Surrogate-model predictions

According to ML-r2SCAN+rVV10, P-6m2 WC(11-20) on I4/mcm Zr2Si(101) has an ideal work of separation (W_sep) of 3.91 J m⁻².

At the ML-r2SCAN+rVV10 level, body-centered cubic Na(110) on a CuAu-I-type MnPt(110) substrate shows an ideal work of separation (W_sep) of 1.6 J m⁻².

At the ML-r2SCAN+rVV10 level, hexagonal Ru(101̄0) on a trigonal IrGe₄(0001) substrate shows an ideal work of separation (W_sep) of 3.79 J m⁻².

At the ML-r2SCAN+rVV10 level, P63/mmc PdTe(10-10) on Im-3m Fe(100) shows an ideal work of separation (W_sep) of 2.25 J m⁻².

At the ML-r2SCAN+rVV10 level, Re(0001) on LaPO4(001) (monazite structure) (remark: this method failed a lab check: a work of adhesion's change between two substrates) shows a separation work of 1.01 J m⁻².

At the ML-r2SCAN+rVV10 level, Al(001) on LaScO3(001) (orthorhombic perovskite structure) (remark: this method failed a lab check: a work of adhesion's change between two substrates) shows a separation work of 1.53 J m⁻².

At the ML-r2SCAN+rVV10 level, tetragonal TiAl₃(001) on a tetragonal BaSe₃(001) substrate (remark: this method failed a lab check: work of separation) shows an ideal work of separation (W_sep) of 2.19 J m⁻².

At the ML-r2SCAN+rVV10 level, tetragonal TlInSe₂(100) on a rhombohedral CsICl₂(101̄1) substrate shows an ideal work of separation (W_sep) of 0.22 J m⁻².

According to ML-r2SCAN+rVV10, TiSi₂(010) [Cmcm] on a cubic Si(100) substrate (remark: this method failed a lab check: work of separation) has an ideal work of separation (W_sep) of 2.33 J m⁻².

According to ML-r2SCAN+rVV10, hexagonal Ta₂AlC(0001) on a cubic MgAg(110) substrate has an ideal work of separation (W_sep) of 3.43 J m⁻².

According to ML-r2SCAN+rVV10, orthorhombic NbB(001) on a tetragonal NaMgAs(001) substrate (remark: this method failed a lab check: work of separation) has an ideal work of separation (W_sep) of 1.37 J m⁻².

According to ML-r2SCAN+rVV10, body-centered cubic Nb(110) on an orthorhombic NiSi(001) substrate has an ideal work of separation (W_sep) of 4.13 J m⁻².